CaCoGa4 (311) surface (Pmma) by ML-r2SCAN meta-GGA -> specific surface energy 1.13 J m⁻²
MgHgSi2P4 (101) surface (I-4) by ML-r2SCAN+rVV10 -> specific surface energy 1.03 J m⁻²